Surrogate-model predictions

[ML-predicted HSE06] quartz-type GeO2, complex of a C atom occupying a Ge site and Ti in place of one Ge atom: binding energy (positive if they attract) (between neutral defects) = 0.22 eV